Crystal & Method & Energy per unit interface area [J m⁻²] \\
\hline
GdSi/ZnSe(001) interface & ML-r2SCAN meta-GGA & -0.98 \\
YIn/diamond(001) interface & ML-r2SCAN meta-GGA & 3.08 \\
YSn3 on 6H-SiC(0001) & ML-r2SCAN meta-GGA & 1.21 \\
ScSi/Ga2AsP(001) interface & ML-r2SCAN meta-GGA & -0.30 \\
ZrSi2/AlN(10-10) interface & ML-r2SCAN meta-GGA & 1.85 \\
NiBi2/In2AsP(001) interface & ML-r2SCAN meta-GGA & 0.49 \\
Zr/ZnO(10-10) interface & ML-r2SCAN meta-GGA & -6.01 \\
Pt3Te4/InAlAs2(110) interface & ML-r2SCAN meta-GGA & 0.46 \\
MoPt2Si3 on BeTe(110) & ML-r2SCAN meta-GGA & 1.10 \\
TaB2/GaP(110) interface & ML-r2SCAN meta-GGA & 1.09 \\
Ti2N/diamond(001) interface & ML-r2SCAN meta-GGA & 3.63 \\
Zr2Ga/ZnO(000-1) interface & ML-r2SCAN meta-GGA & -5.16 \\
Lu/Si(001) interface, with interfacial Au & ML-r2SCAN meta-GGA & -1.67 \\
CaSi/In2AsP(001) interface & ML-r2SCAN meta-GGA & -0.57 \\
Hf/AlN(000-1) interface & ML-r2SCAN meta-GGA & 0.27 \\
FeAl on Si(001) & ML-r2SCAN meta-GGA & 0.86 \\
Hf5Ge3/diamond(110) interface & ML-r2SCAN meta-GGA & 3.49 \\
Tl on Ga2AsSb(001) & ML-r2SCAN meta-GGA & 0.54 \\
Ta5Si3/AlN(000-1) interface & ML-r2SCAN meta-GGA & 2.82 \\
ZrH on GaN(0001) & ML-r2SCAN meta-GGA & -1.07 \\
Ga on ZnO(10-10) & ML-r2SCAN meta-GGA & 0.52 \\
AuZn on InP(001) & ML-r2SCAN meta-GGA & 0.59 \\
V3Rh/6H-SiC(0001) interface & ML-r2SCAN meta-GGA & 1.74 \\
Y2In/GaSb(001) interface & ML-r2SCAN meta-GGA & -1.21 \\